Estimates, from a fitted model

Columns: ML-estimated thermal conductivity k [W/(m K)]; ML-estimated formation energy [eV/atom]; ML-estimated melting point [K]
Al0.91In0.09P, 19.4 -0.74 2054
Cs3 Er1 Te3, 0.53 -1.40 1151
Br4 Cs1 Li1 Mg1, 0.53 -1.93 750
Mn2 Sn2 Yb1, 2.90 -0.35 1290
As1 Ca1 Na1, 2.60 -1.02 1462
barium zirconium selenide, 0.79 -1.89 1707
Mg(BF4)F, 4.21 -3.43 738
Ba2 Mg1 S3, 1.41 -2.17 1736
Ag3 Pr1 S4, 1.75 -0.83 1189
La3Ge2Te6, 0.69 -1.22 1392
K3NaTe2 (P21/c), 1.26 -1.19 1027
Zr0.32Ti0.68CoSb, 13.8 -0.70 1756
Ge1 O11 Ru1 V3 (No. 167), 2.97 -2.03 1272
NaLi3Se2, 3.34 -1.39 1241
CuCo0.2Sn1.8S4, 1.28 -0.50 1030
Dy1 Ge2 Na1, 9.7 -0.56 1297
Sc0.8Yb1.2Si2O7, 4.39 -3.51 2172
Mn1 Os1 Sb1, 11.4 -0.06 1619
Cd0.8Mg0.2BaO2, 1.20 -2.29 1556
Ge2 Ir1, 18.0 -0.29 1406
Sr2BeWO6, 3.43 -2.96 2114
Mo0.89Re0.11, 60 -0.03 2747
AgCr1.66Sn0.34Se4, 0.92 -0.56 1236
As3 Ge1 Rb5, 0.72 -0.52 929
Ga1 O3 Tb1, 5.7 -3.12 2063
Cs1.98Rb0.02O, 0.98 -1.20 767
Ba0.02Cu1.78Te, 2.81 -0.17 1206
Cu1 F6 Ru1, 2.77 -1.87 736
La1 O3 Sm1, 2.14 -3.78 2512
SnTe3Mo, 1.35 -0.26 1083
Fe5 La3 O12, 4.32 -2.56 1795
ruthenium dinitride, 74 0.26 1519